Surrogate-model predictions

{"compound": "α-Al2O3", "system": "nearest-neighbour configuration of a single Li interstitial and C substituting for Al", "method": "estimated HSE06", "remark": "shallow levels aren't counted", "thermodynamic -3/-4 level above the valence band [eV]": 7.04}